Surrogate-model predictions

estimated r2SCAN+rVV10 run on film of hexagonal Sr(10-10) on tetragonal TiAlN2(110) [rock salt (100)] finished: interface separation energy = 0.7 J/m2